Machine-learning estimates, not calculations

- β-DyH₂(110)/orthorhombic NaAlF₄(010): ML-r2SCAN+rVV10 (remark: this method failed a lab check: work of separation) work of separation 0.82 J/m²
- orthorhombic ScGe₂(010)/orthorhombic Na₃AgO₂(001): ML-r2SCAN+rVV10 (remark: this method failed a lab check: work of separation) work of separation 1.6 J/m²
- hexagonal TaS₂(0001)/tetragonal CuAl₂(101): ML-r2SCAN+rVV10 work of separation 1.33 J/m²
- hexagonal AuSn(0001)/cubic Cs₂TeCl₆(111): ML-r2SCAN+rVV10 (remark: this method failed a lab check: work of separation) work of separation 0.3 J/m²
- cubic LaNi₂(110)/t-HfO₂(001): ML-r2SCAN+rVV10 (remark: this method failed a lab check: work of separation) work of separation 1.69 J/m²
- cubic Laves phase YRh₂(100)/pyrochlore Bi₂Ru₂O₇(100): ML-r2SCAN+rVV10 work of separation 4.69 J/m²
- orthorhombic PdS₂(001)/orthorhombic InS(100): ML-r2SCAN+rVV10 work of separation 0.2 J/m²
- trigonal PtSe₂(0001)/tetragonal SnO₂(110): ML-r2SCAN+rVV10 (remark: this method failed a lab check: work of separation) work of separation 0.42 J/m²